Estimates from a network trained on simulations for materials that may not exist (not calculations).

We ran ML-r2SCAN on the (100) surface of DyIrSi3 (space group I4mm) and found that its r²SCAN adsorption energy of H is -0.5 eV.
We ran ML-r2SCAN on the (01-12) surface of Al12Ge (space group R-3) and found that its surface energy σ is 0.9 J/m^2.
When P42/mnm GeO2(110) on C2/c Ta2O5(100) is calculated with ML-r2SCAN+rVV10 with HSE06 band edges, the valence band lineup (film measured from the substrate) is -0.2 eV.
When a film of Ni3Si(111) [Pm-3m] on Ba2PbO4(001) [I4/mmm] is calculated with ML-r2SCAN+rVV10 with HSE06 band edges (remark: this method failed a lab check), the n-type barrier height is -0.1 eV.
When La4MnIr5 (space group P4/mmm) is calculated with ML-r2SCAN, the predicted band gap is 0.0 eV.
When the Pb–Cu exchange defect in Cu2Pb2O7 (space group #227) (charge: 0) is calculated with ML-r2SCAN+U, the swap energy ΔE_swap for two nearby atoms is 1.5 eV.
We ran ML-r2SCAN on the (011) surface of U4Na3Se7 (space group #26) and found that its surface energy σ is 0.5 J/m^2.
We ran ML-r2SCAN on PdBi2 (space group C2/m) and found that its predicted band gap is 0.0 eV.
When the (103) surface of NiCu4Al3 (space group #123) is calculated with ML-r2SCAN, the surface energy σ is 1.5 J/m^2.
When the (111) surface of AgPdMg4 (space group #10) is calculated with ML-r2SCAN, the work function Φ is 3.9 eV.
When monolayer PtTe2 on PdTe2 is calculated with ML-r2SCAN+rVV10, the unrelaxed work of adhesion is 0.4 J/m^2.
When GaMg6NaO8 (space group #225) is calculated with ML-r2SCAN, the bulk modulus is 160 GPa.
We ran ML-r2SCAN on YGaO3 (space group #74) and found that its optical dielectric constant is 4.3.
When SrBi2Ta2O9(100) [Cmc21] with a K2O(110) [Fm-3m] overlayer is calculated with ML-r2SCAN+rVV10 (remark: this method failed a lab check), the interfacial work of separation is 1.5 J/m^2.
When Sn2CsO4F (space group #33) is calculated with ML-HSE06, the predicted band gap is 3.6 eV.
When the (105) surface of RbCdHfF7 (space group I-4m2) is calculated with ML-r2SCAN, the surface energy σ is 0.4 J/m^2.
We ran ML-PBEsol on the (110) surface of Sc2NbCd4Ag2 (space group I212121) and found that its work function Φ is 4.0 eV.
When W3NbNa3O8 (space group #12) is calculated with ML-r2SCAN+U, the hole effective mass is 2.2 m₀.
We ran ML-HSE06 on S28H40B2N8Ni (space group P-1) and found that its predicted band gap is 2.4 eV.
We ran an ML model of a dielectric-dependent hybrid + SOC on YScO3/LaAl0.5Y0.5O3 on CaTiO3(001) (remark: this method failed a lab check) and found that its valence band lineup (first layer measured from the second layer) is 0.1 eV.
We ran ML-HSE06 on the (102) surface of CuBiS2 (space group #62) (from the bulk band edges) and found that its IP is 5.3 eV.
When Ga2Te3 (space group #164) is calculated with ML-HSE06+D3, the ΔH_f is -0.2 eV per atom.
When Mg5GeTe3 (space group #63) is calculated with ML-r2SCAN+rVV10, the G is 18 GPa.
We ran ML-r2SCAN on the (01-12) surface of Zr2Y2N3 (space group #166) and found that its work function Φ is 2.7 eV.
When BiLi2KCl6 (space group #146) is calculated with ML-r2SCAN+rVV10, the hole effective mass is 8 m₀.
When a Ge vacancy in ordered GeSe0.25S0.75 (space group #2) is calculated with ML-r2SCAN+rVV10 with HSE06 band edges (remark: further charges may be stable), the (0/−1) CTL above the VBM is 0.1 eV.
We ran ML-r2SCAN+rVV10 with HSE06 band edges on P2/c InNbO4(010) on F-43m GaAs(100), fit 4 and found that its valence band lineup (film measured from the substrate) is -3.4 eV.
We ran ML-r2SCAN with HSE06 band edges on RhAs on GaAs(001) (remark: this method failed a lab check) and found that its n-type barrier height is 0.8 eV.
When La5V3O7S6 (space group Pmmn) is calculated with ML-r2SCAN, the free-carrier plasma frequency is 0.7 eV.
We ran ML-G0W0 with spin-orbit coupling on SnTe2O6 (space group #14) and found that its predicted band gap is 5.7 eV.
We ran ML-r2SCAN+rVV10 on PaLaSr2S6 (space group #146) and found that its predicted band gap is 2.4 eV.
We ran ML-r2SCAN on the (10-13) surface of ZnS (space group P63mc) (from the bulk band edges) and found that its IP is 6.5 eV.